Estimated by a model fitted to DFT

Pnma IrGe(001) on I-42d ZnGeP2(100)
functional: ML-estimated r2SCAN+rVV10
remark: this method failed a lab check: work of separation
work of separation: 2.3 J/m²

Fm-3m SnTe(111) on Pnma MgB4(100)
functional: ML-estimated r2SCAN+rVV10
work of separation: 0.7 J/m²

VN(110) with a La(111) overlayer
functional: ML-estimated r2SCAN+rVV10
remark: this method has passed no lab check, and failed one on pairs that react
work of separation: 3.2 J/m²

PrOBr(001) (P4/nmm) deposited on ZnFe₂O₄(100) (Fd3̄m)
functional: ML-estimated r2SCAN+rVV10
work of separation: 1.1 J/m²

P63/mmc Ru(0001) on Fm-3m RbCl(110)
functional: ML-estimated r2SCAN+rVV10
remark: this method failed a lab check: work of separation
work of separation: 0.5 J/m²

Sn-ended CaSnO₃(010) with a CoAl(110) overlayer
functional: ML-estimated r2SCAN+rVV10
remark: this method failed a lab check: a work of adhesion's change between two substrates
work of separation: 2.1 J/m²

I4/mcm Ta5Ge3(110) on Fd-3m C(100)
functional: ML-estimated r2SCAN+rVV10
remark: this method failed a lab check: work of separation
work of separation: 6.1 J/m²

K₂S(110) (Fm3̄m) deposited on Ho₂O₂Se(011̄1) (P3̄m1)
functional: ML-estimated r2SCAN+rVV10
work of separation: 0.4 J/m²

B-ended Mo₂B(001) with an Au(001) overlayer
functional: ML-estimated r2SCAN+rVV10
remark: this method has passed no lab check, and failed one on pairs that react
work of separation: 2.9 J/m²

Hf(101̄0) (P6₃/mmc) deposited on YGe(001) (Cmcm)
functional: ML-estimated r2SCAN+rVV10
work of separation: 2.4 J/m²

Ta-ended Ta₂B(001) with a Ni(111) overlayer
functional: ML-estimated r2SCAN+rVV10
remark: this method has passed no lab check, and failed one on pairs that react
work of separation: 5.1 J/m²

P6/mmm NbB2(11-20) on P-3m1 CaMg2As2(10-11)
functional: ML-estimated r2SCAN+rVV10
remark: this method failed a lab check: work of separation
work of separation: 1.3 J/m²

Ru(101̄0) (P6₃/mmc) deposited on LaCu₂(101̄1) (P6/mmm)
functional: ML-estimated r2SCAN+rVV10
work of separation: 3.6 J/m²

Ti(0001) (P6₃/mmc) deposited on CoSi₂(110) (Fm3̄m)
functional: ML-estimated r2SCAN+rVV10
work of separation: 4.8 J/m²

RbF(100) (Fm3̄m) deposited on MoSe₂(0001) (P6₃/mmc)
functional: ML-estimated r2SCAN+rVV10
work of separation: 0.3 J/m²

Pd(100) (Fm3̄m) deposited on Na₂O(111) (Fm3̄m)
functional: ML-estimated r2SCAN+rVV10
remark: this method failed a lab check: work of separation
work of separation: 0.7 J/m²

InBi(001) (P4/nmm) deposited on GaAsO₄(011̄2) (P3₁21)
functional: ML-estimated r2SCAN+rVV10
remark: this method failed a lab check: work of separation
work of separation: 0.5 J/m²

ZrSi(210) with a Sc(0001) overlayer
functional: ML-estimated r2SCAN+rVV10
remark: this method has passed no lab check, and failed one on pairs that react
work of separation: 3.2 J/m²

ZrRu(110) (Pm3̄m) deposited on FeF₂(101) (P4₂/mnm)
functional: ML-estimated r2SCAN+rVV10
remark: this method failed a lab check: work of separation
work of separation: 2.3 J/m²

I4/mcm Mo5Si3(100) on P63/mmc LiO(10-12)
functional: ML-estimated r2SCAN+rVV10
remark: this method failed a lab check: work of separation
work of separation: 5.2 J/m²

LiPb(101̄1) (R3̄m) deposited on Tc(101̄1) (P6₃/mmc)
functional: ML-estimated r2SCAN+rVV10
work of separation: 2.5 J/m²

NbGa₃(112) (I4/mmm) deposited on Nb₃Te(110) (Pm3̄n)
functional: ML-estimated r2SCAN+rVV10
work of separation: 4.2 J/m²

N-ended Ti₃AlN(001) with a Ni(001) overlayer
functional: ML-estimated r2SCAN+rVV10
remark: this method has passed no lab check, and failed one on pairs that react
work of separation: 4 J/m²

BaSiF₆(101̄0) (R3̄m) deposited on CuInSe₂(110) (I4̄2d)
functional: ML-estimated r2SCAN+rVV10
work of separation: 0.2 J/m²

Y₄C₅(110) (Pbam) deposited on K₂PtS₂(001) (Immm)
functional: ML-estimated r2SCAN+rVV10
remark: this method failed a lab check: work of separation
work of separation: 1 J/m²

RuO₂(101) (P4₂/mnm) deposited on Mo₂B(101) (I4/mcm)
functional: ML-estimated r2SCAN+rVV10
work of separation: 3.9 J/m²

SrZrO₃(001) (Pnma) deposited on AgGaS₂(101) (I4̄2d)
functional: ML-estimated r2SCAN+rVV10
work of separation: 1.3 J/m²

ZrS₂(0001) (P3̄m1) deposited on InSiTe₃(0001) (P3̄1m)
functional: ML-estimated r2SCAN+rVV10
work of separation: 0.3 J/m²

Hf(0001) (P6₃/mmc) deposited on TaRu(101) (P4/mmm)
functional: ML-estimated r2SCAN+rVV10
work of separation: 4.4 J/m²

RhTe(101̄0) (P6₃/mmc) deposited on V₃Si(110) (Pm3̄n)
functional: ML-estimated r2SCAN+rVV10
work of separation: 3.8 J/m²

Ru(101̄0) (P6₃/mmc) deposited on BaNbO₃(100) (Pm3̄m)
functional: ML-estimated r2SCAN+rVV10
work of separation: 3 J/m²

YPd₃(110) (Pm3̄m) deposited on BaCu₄S₃(011) (Cmcm)
functional: ML-estimated r2SCAN+rVV10
remark: this method failed a lab check: work of separation
work of separation: 1.9 J/m²